Estimated by a model fitted to DFT

1. monoclinic MoO2 (010) grown on Rh (111): estimated r2SCAN+rVV10 work of separation 2.18 J/m2
2. PdCoO2 (0001) grown on Ca3V2O8 (201): estimated r2SCAN+rVV10 (remark: this method failed a lab check: work of separation) work of separation 1.73 J/m2
3. R-3m NaYS2(0001) on P21/c HfO2(10-1): estimated r2SCAN+rVV10 work of separation 0.56 J/m2
4. CuZn(110) on BaF2(111) (fluorite structure): estimated r2SCAN+rVV10 (remark: this method failed a lab check: a work of adhesion's change between two substrates) work of separation 0.43 J/m2